Estimated by a model fitted to DFT

Crystal  Symmetry  System  Method  Pair binding energy for a Fermi level at the host's own trapped hole's level [eV]
monoclinic HfO2  P21/c  Cd on Hf's site next to interstitial O  ML-estimated HSE06  0.09